| formula | method | result |
|---|---|---|
| LaYO$_{3}$(100) [Pnma]/CdSe(10$\bar{1}$0) [P6$_{3}$mc] | ML-r2SCAN+rVV10 with HSE06 band edges | valence band lineup (LaYO$_{3}$ measured from CdSe) -1.4 eV |
| CdTe(110) [F$\bar{4}$3m]/ZnAl$_{2}$S$_{4}$(110) [Fd$\bar{3}$m], lattice match 2 | ML-r2SCAN+rVV10 with HSE06 band edges | valence band lineup (CdTe measured from ZnAl$_{2}$S$_{4}$) 1.5 eV |